Surrogate-model predictions

4H-carborundum, defect pair of the N interstitial and Sb on the Si site (N_i–Sb_Si) | estimated HSE06 hybrid DFT | Eb (energy released on pairing) for (Sb_Si-N_i)^{2+} formed from Sb_Si^{+} + N_i^{+} -0.75 eV
zincblende zinc monosulfide (space group F-43m, no. 216), defect pair of Sn on the Zn site and Si on the Zn site (Sn_Zn–Si_Zn) | ML-estimated HSE06 hybrid DFT (remark: shallow levels aren't counted) | (0/2+) charge transition level above the VBM 2.33 eV
rutile titanium(IV) oxide (space group P4_2/mnm, no. 136), defect pair of S on the O site and Ga on the Ti site (S_O–Ga_Ti) | ML-predicted HSE06 hybrid DFT | Eb (energy released on pairing) for (Ga_Ti-S_O)^{7+} formed from Ga_Ti^{-} + S_O^{8+} 0.89 eV
tin(IV) oxide (space group P4_2/mnm, no. 136), diffusion of interstitial Fe, rutile, +3 charge state | ML-r2SCAN meta-GGA | migration barrier 0.54 eV